# Output of a DFT surrogate (not first-principles results)

1. amorphous Hf73S21Zr6 oxide: ML-r²SCAN+rVV10 (remark: a learned potential made the glass) density ρ 7.54 g/cc
2. ZrCa₃Si₂O₉ (P3̄m1): ML-HSE06 optical permittivity ε_opt 3.66